Machine-learning estimates, not calculations

Within surrogate r2SCAN+rVV10, Pm-3m ScPt(111) on Fm-3m CaO(100) (remark: this method failed a lab check: work of separation) is found to have a work of separation of 1.1 J/m².